Learned estimates of DFT results for materials that may not exist (not calculations)

Formula & System & Method & Remark & ΔH$_{f}$ (E$_{F}$ = E$_{VBM}$ + E$_{g}$/2) [eV] \\
\hline
alpha-lithium orthoborate & substitutional sodium impurity at the lithium site, optimal growth conditions for forming the defect & ML-r2SCAN with HSE06 band edges & further charges may be stable & 0.40 \\